BeNb3FeP6O25 in P-1, no. 2 / ML-r2SCAN / B0: 66 GPa
Y2ZrZn2Ni15 in C2, no. 5 / ML-r2SCAN / shear modulus of elasticity: 75 GPa
SmBi2O4Br in P2221, no. 17 / ML-r2SCAN / hole effective mass mp*: 1.37 m0
GaSb in F-43m, interstitial Ga, in the growth that favours it most / ML-r2SCAN+rVV10 with HSE06 band edges (remark: further charges may be stable) / E_form (EF at midgap): 1.77 eV
Ag2InGaSe4 in I-4, no. 82, neutral selenium vacancy, Se-rich conditions / ML-r2SCAN / ΔEf: 2.20 eV
SnMoNOF11 in R3m, no. 160 / ML-r2SCAN+U / hole effective mass mp*: 26.6 m0
amorphous Si51P26B12Li11 oxide / ML-r2SCAN (remark: a learned potential made the glass) / total dielectric constant (electronic + ionic): 4.34
InGaCu4Ru2 in P4/mmm, no. 123 / ML-r2SCAN / shear modulus of elasticity: 51 GPa